compound & space group & case & method & IP [eV] \\
\hline
Fe$_{2}$O$_{3}$(0001) surface & #147 & - & ML-r2SCAN+rVV10 & 5.6 \\
KRbTiO3 & C2/m & (001) surface & ML-DFT (r2SCAN) & 4.5 \\
InKSe$_{2}$(0001) surface & #166 & - & ML-r2SCAN+rVV10 & 2.1 \\
NaSi$_{2}$N$_{3}$(110) surface & #36 & - & ML-r2SCAN+rVV10 & 4.6 \\